Machine-learning estimates, not calculations

| Crystal | Functional | Remark | Work of separation [J/m²] |
|---|---|---|---|
| Pt₃Si(11-1) deposited on CaGa₄O₇(100) | ML-predicted r²SCAN+rVV10 | this method failed a lab check: work of separation | 1.89 |
| Zr(0001) coating on Sn-terminated Zr₂SnC(0001) | ML-predicted r²SCAN+rVV10 | this method has passed no lab check, and failed one on pairs that react | 3.5 |
| Zn₃Mo₂O₉(001) deposited on Ag₂BaSnSe₄(001) | ML-predicted r²SCAN+rVV10 | - | 1.11 |
| Tl(0001) coating on CeO₂(111) | ML-predicted r²SCAN+rVV10 | this method failed a lab check: a work of adhesion's change between two substrates | 0.7 |
| PdCoO₂(01-12) deposited on TaN(10-11) (P-62m) | ML-predicted r²SCAN+rVV10 | - | 2.67 |
| Ce(111) coating on MoN(0001) | ML-predicted r²SCAN+rVV10 | this method has passed no lab check, and failed one on pairs that react | 4.15 |
| ZrGe(110) deposited on Ca₃Ti₂O₇(100) | ML-predicted r²SCAN+rVV10 | this method failed a lab check: work of separation | 1.16 |
| ZnTe(110) deposited on GdInO₃(10-10) | ML-predicted r²SCAN+rVV10 | - | 0.73 |
| trigonal SiO₂(10-10) deposited on K₂Se(110) | ML-predicted r²SCAN+rVV10 | - | 1.36 |
| Cmcm NiB(110) on P4/nmm LaOCl(001) | ML-predicted r²SCAN+rVV10 | this method failed a lab check: work of separation | 0.62 |
| BaO(100) deposited on FeSi(100) | ML-predicted r²SCAN+rVV10 | - | 1.04 |
| P21/m MoTe2(001) on P3121 BeF2(01-11) | ML-predicted r²SCAN+rVV10 | this method failed a lab check: work of separation | 0.23 |
| AlSb(111)A deposited on RbTbSe₂(0001) | ML-predicted r²SCAN+rVV10 | - | 0.33 |
| CoSi(110) deposited on RbHoO₂(10-14) | ML-predicted r²SCAN+rVV10 | this method failed a lab check: work of separation | 0.98 |
| NiTe₂(0001) deposited on Y₂Si₂O₇(110) | ML-predicted r²SCAN+rVV10 | this method failed a lab check: work of separation | 0.44 |
| TmAu(111) deposited on trigonal La₂O₃(0001) | ML-predicted r²SCAN+rVV10 | this method failed a lab check: work of separation | 1.4 |